Values estimated by a neural network (not first-principles results)

When monoclinic Al2Ni4Sr3 (C2/m) is calculated with ML-HSE06, the estimated energy gap is 0.00 eV.

We ran ML-DD-r²SCANH with spin-orbit coupling on orthorhombic HfSrSe3 (Pnma) and found that its estimated energy gap is 1.41 eV.

When hexagonal BaGe3O4 (P-62c) is calculated with ML-HSE06, the estimated energy gap is 3.17 eV.

When trigonal Cs2TeO3 (P-3m1) is calculated with ML-HSE06, the estimated energy gap is 4.79 eV.

We ran ML-HSE06 on orthorhombic In4RuCa (Pmma) and found that its estimated energy gap is 0.00 eV.

We ran ML-HSE06 on triclinic HgCuAsO4 (P-1) and found that its estimated energy gap is 2.09 eV.

We ran ML-HSE06 on monoclinic YCsS2O8 (Cm) and found that its estimated energy gap is 7.50 eV.

We ran ML-HSE06 on rhombohedral Al8Sr14Ge3 (R-3) and found that its estimated energy gap is 0.00 eV.

When monoclinic C2H6CsCl2Ga (C2/c) is calculated with ML-HSE06, the estimated energy gap is 6.32 eV.

When monoclinic C5H8O3 (C2/c) is calculated with ML-HSE06, the estimated energy gap is 6.87 eV.

When monoclinic HfMg2N2 (C2) is calculated with ML-HSE06, the estimated energy gap is 0.00 eV.

When C10H17N5O5 (P21) is calculated with an ML model of an optimally tuned hybrid with spin-orbit coupling, the estimated energy gap is 7.09 eV.

We ran ML-DD-RSH-CAM with spin-orbit coupling on orthorhombic ordered Hf0.25Zr0.75Zn4As4 (Cmmm) and found that its estimated energy gap is 0.42 eV.

When AlCrS3 (Cmc21) is calculated with ML-HSE06, the estimated energy gap is 2.36 eV.

We ran ML-HSE06 on rhombohedral TaInZn2O6 (R3) and found that its estimated energy gap is 4.56 eV.

We ran ML-HSE06 on rhombohedral ScZnCsS3 (R3m) and found that its estimated energy gap is 2.94 eV.

When monoclinic N10H18 (P2_1/c) is calculated with ML-HSE06, the estimated energy gap is 5.29 eV.

When monoclinic C3H5N9O4 (P2_1/m) is calculated with ML-HSE06, the estimated energy gap is 3.62 eV.

We ran ML-HSE06 on Tl2Sn3Se6 (C2/m) and found that its estimated energy gap is 0.00 eV.

We ran ML-HSE06 on LiRhF6 (R-3) and found that its estimated energy gap is 1.93 eV.

When monoclinic CrI2O8 (P2_1/c) is calculated with ML-DD-RSH-CAM, the estimated energy gap is 4.12 eV.

We ran ML-HSE06 on triclinic Fe3Li2F8 (P-1) and found that its estimated energy gap is 3.65 eV.

We ran ML-HSE06 on Ba4Sr8Ca4LaAsS16 (I4/m) and found that its estimated energy gap is 1.91 eV.

When triclinic C25H30Ag2B2F8N10O2 (P1) is calculated with ML-HSE06, the estimated energy gap is 4.01 eV.